A fitted model's guesses for known or invented materials

compound; space group; case; method; solution energy relative to the elemental solute [eV]
Hf; P63/mmc; dilute S solute; ML-DFT (r2SCAN); -0.46
Te; Fm-3m; dilute Ir solute; ML-DFT (r2SCAN); -0.43
Zr; R-3m; isolated Sn solute atom; ML-r²SCAN+rVV10; -1.24
Ru; P63/mmc; isolated Mo solute atom; ML-DFT (r2SCAN); -0.24